Estimates for ideal, clean interfaces

Task: estimate the surrogate r²SCAN+rVV10 result for the PtGe₂(110)/t-ZrO₂(100) interface (remark: this method failed a lab check: work of separation).
Answer: work of separation 0.84 J/m²

Task: estimate the surrogate r²SCAN+rVV10 result for Fm-3m Pd(111) on Pm-3m Ti3InN(111).
Answer: work of separation 4.9 J/m²

Q: What does surrogate r²SCAN+rVV10 give for Pnma GdScO3(100) on P-43m Cu3TaS4(110)?
A: The work of separation is 1.03 J/m².

Q: What does surrogate r²SCAN+rVV10 give for the PbClF(001)/K₂Te(111) interface?
A: The work of separation is 0.19 J/m².

Task: estimate the surrogate r²SCAN+rVV10 result for the CuAu₃(100)/CsBr(100) interface (remark: this method failed a lab check: work of separation).
Answer: work of separation 0.58 J/m²

Q: What does surrogate r²SCAN+rVV10 give for P6/mmm MgB2(0001) on Fd-3m ZrMo2(111)?
A: The work of separation is 7.34 J/m².

Q: What does surrogate r²SCAN+rVV10 give for Cmcm Sr3Sn2O7(100) on R-3m NiCl2(0001)?
A: The work of separation is 0.34 J/m².

Q: What does surrogate r²SCAN+rVV10 give for the SrSn(001)/BiCuS₂(001) interface (remark: this method failed a lab check: work of separation)?
A: The work of separation is 1.05 J/m².

Task: estimate the surrogate r²SCAN+rVV10 result for the PdCoO₂(0001)/In(101) interface.
Answer: work of separation 3.67 J/m²

Task: estimate the surrogate r²SCAN+rVV10 result for Cd(0001) on BaF2(111) (fluorite structure) (remark: this method failed a lab check: a work of adhesion's change between two substrates).
Answer: work of separation 0.39 J/m²

Q: What does surrogate r²SCAN+rVV10 give for the PdSi(101)/GaSb(100) interface (remark: this method failed a lab check: work of separation)?
A: The work of separation is 1.35 J/m².

Q: What does surrogate r²SCAN+rVV10 give for F-43m GaP(110) on Pm-3m KZnF3(100)?
A: The work of separation is 0.97 J/m².

Task: estimate the surrogate r²SCAN+rVV10 result for the Pt(111)/SbI₃(0001) interface (remark: this method failed a lab check: work of separation).
Answer: work of separation 0.83 J/m²

Q: What does surrogate r²SCAN+rVV10 give for the body-centered cubic W(110)/YZn(100) interface?
A: The work of separation is 3.83 J/m².

Q: What does surrogate r²SCAN+rVV10 give for the Ti₂C(100)/Pd₁₃Te₃(100) interface?
A: The work of separation is 4.23 J/m².

Q: What does surrogate r²SCAN+rVV10 give for the YAg(111)/Mo₂N(001) interface?
A: The work of separation is 2.79 J/m².